Machine-learning estimates, not calculations

## Bi2Ti4O11(201) covered by SnSe2(0001)
estimated r²SCAN+rVV10 results
W_sep: 0.22 J/m²

## Pnma Co2Si(101) on I4/mmm Pt2Si(112)
estimated r²SCAN+rVV10 results
W_sep: 3.52 J/m²

## Li(100) covered by CoPt(001)
estimated r²SCAN+rVV10 results
W_sep: 3.26 J/m²

## Li2O(111) covered by hexagonal MoS2(0001)
estimated r²SCAN+rVV10 results
W_sep: 0.39 J/m²

## R-3m SmSI(0001) on R-3m RbTmS2(10-14)
estimated r²SCAN+rVV10 results
W_sep: 0.26 J/m²

## Ti5Se4(110) covered by Mo2C(111)
estimated r²SCAN+rVV10 results
W_sep: 2.46 J/m²

## Nd2O2S(0001) covered by CaMg2Bi2(0001)
estimated r²SCAN+rVV10 results
W_sep: 0.87 J/m²

## Ba3P4(100) covered by Co2MnSn(100)
estimated r²SCAN+rVV10 results
remark: this method failed a lab check: work of separation
W_sep: 2.53 J/m²

## KSmS2(10-14) covered by Ni(111)
estimated r²SCAN+rVV10 results
remark: this method failed a lab check: work of separation
W_sep: 1.45 J/m²

## MgCN2(01-12) covered by Bi2MgO6(100)
estimated r²SCAN+rVV10 results
W_sep: 1.41 J/m²

## Cmcm InBr(010) on P4/mmm K2PdCl4(001)
estimated r²SCAN+rVV10 results
W_sep: 0.29 J/m²

## Cmcm ScGe(010) on Fm-3m ScB12(110)
estimated r²SCAN+rVV10 results
W_sep: 2.93 J/m²